Task: estimate the ML-r2SCAN+rVV10 with HSE06 band edges result for antifluorite Rh$_{2}$P (111) on cubic GaP (110) (remark: this method failed a lab check).
Answer: Schottky barrier to the conduction band 1.32 eV

Q: What does ML-r2SCAN+rVV10 give for orthorhombic Tl$_{2}$CoLa$_{6}$ (Amm2)?
A: The predicted energy gap is 0.00 eV.